Surrogate-model predictions

| compound | space group | case | method | result |
|---|---|---|---|---|
| 2H-WS2 | P63/mmc | beryllium at a tungsten site next to silicon on the tungsten site | ML-predicted HSE06 | charge-conserving binding energy for Be_W(-1) + Si_W(-1) → Be_W–Si_W(-2) 0.36 eV |
| β-Ga2O3 | - | first-neighbour pair formed by the F_i defect and the Ga interstitial | ML-predicted HSE06 | fixed-charge binding energy for F_i(0) + Ga_i(+3) → F_i–Ga_i(+3) 0.38 eV |
| zinc-blende ZnSe | - | O_Se-Si_Zn pair | ML-HSE06 | binding energy (positive if they attract) (O_Se(0) + Si_Zn(0) → O_Se–Si_Zn(0)) 0.71 eV |
| germanium | - | Mg on the Ge sublattice immediately neighbouring a single Ge vacancy | ML-estimated HSE06 | complex binding energy for total charge -2 1.42 eV |
| monoclinic HfO2 | P21/c | first-neighbour pair formed by interstitial Be and an extra O atom between lattice sites | surrogate HSE06 | energy released by the reaction Be_i(+2) + O_i(+1) → Be_i–O_i(+3) -0.38 eV |
| zinc-blende InP | F-43m | Si_In substitutional defect with one Ni atom in an interstitial position as its nearest neighbour | estimated HSE06 | neutral-state association energy 0.15 eV |
| bixbyite In2O3 | - | Ti on In's site next to interstitial C | ML-HSE06 | association energy for Ti_In(+1) + C_i(+2) → Ti_In–C_i(+3) -0.1 eV |
| c-Si | - | one Ag atom in place of a host Si atom directly beside one Sb atom in place of a host Si atom | ML-predicted HSE06 | binding energy of the complex formed via Ag_Si(-2) + Sb_Si(+1) → Ag_Si–Sb_Si(-1) 1.09 eV |
| w-AlN | - | S_N substitution next to interstitial Li | surrogate HSE06 | binding energy (positive if they attract) (S_N(0) + Li_i(+1) + e⁻ → S_N–Li_i(0)) 1.13 eV |
| wurtzite ZnO | - | K replacing a Zn atom next to a N interstitial | surrogate HSE06 | binding energy of the -1 complex 0.35 eV |
| Hf0.5Zr0.5O2 in hafnia's polar orthorhombic form, with Hf and Zr in alternate (001) planes | - | nearest-neighbor pair of Sr on the Hf site and substitutional Cu on the Zr sublattice | ML-HSE06 | charge-conserving binding energy for Cu_Zr(0) + Sr_Hf(0) → Cu_Zr–Sr_Hf(0) 1.46 eV |
| alpha-quartz GeO2 | - | complex of substitutional N on the O sublattice and an extra, interstitial Mn atom | ML-HSE06 | binding energy associated with N_O(0) + Mn_i(+2) → N_O–Mn_i(+2) 0.92 eV |
| α-Al2O3 | - | Br_O-O_Al complex | ML-HSE06 | binding energy when E_F lies at the valence band's top 0.45 eV |
| wurtzite GaN | - | single Al atom replacing Ga with W occupying one Ga site as its nearest neighbour | ML-estimated HSE06 | binding energy of the 0 complex -0.01 eV |
| crystalline InGaZnO4, with Ga and Zn ordered in rows | - | V_In defect directly beside the Ge_Zn substitutional defect | ML-predicted HSE06 | binding energy (positive if they attract) (Ge_Zn(+2) + v_In(0) → Ge_Zn–v_In(+2)) 0.25 eV |
| fluorite CeO2 | - | N_O-Co_i pair | surrogate HSE06 | fixed-charge binding energy (q = +6) -0.49 eV |
| molybdenite (MoS2) | P63/mmc | single Fe atom replacing Mo next to an interstitial S atom | surrogate HSE06 | energy gain upon Fe_Mo(0) + S_i(0) → Fe_Mo–S_i(0) 0.41 eV |
| MgO | Fm-3m | Mg vacancy next to a V_Mg vacancy | surrogate HSE06 | Fermi-level-dependent binding energy at mid-gap -1.57 eV |
| β-Si3N4 | P63/m | Fe_Si substitutional defect paired with one Zn atom in place of a host Si atom at nearest-neighbour distance | ML-HSE06 | energy lowering upon pairing, Fe_Si(-1) + Zn_Si(-2) → Fe_Si–Zn_Si(-3) -1.02 eV |
| α-quartz SiO2 | - | complex of P on the Si site and a Se_O substitution | ML-predicted HSE06 | defect-pair binding energy for P_Si(-1) + Se_O(0) → P_Si–Se_O(-1) 1.39 eV |
| diamond | - | magnesium atom occupying a carbon site paired with titanium replacing a carbon atom | estimated HSE06 | neutral binding energy 4.54 eV |
| hexagonal La2O3 | - | Mg_La-Mn_La complex | ML-estimated HSE06 | binding energy of the complex formed via Mg_La(0) + Mn_La(+2) → Mg_La–Mn_La(+2) 0.51 eV |
| sinoite (Si2N2O) | - | tungsten atom occupying a silicon site beside a calcium atom occupying a silicon site | ML-HSE06 | energy released by the reaction Ca_Si(-1) + W_Si(+2) → Ca_Si–W_Si(+1) 2.01 eV |
| rhombohedral LaAlO3 | R-3c | Ca replacing an Al atom paired with interstitial Co | ML-HSE06 | binding energy (positive if they attract) (Ca_Al(0) + Co_i(+3) → Ca_Al–Co_i(+3)) 0.52 eV |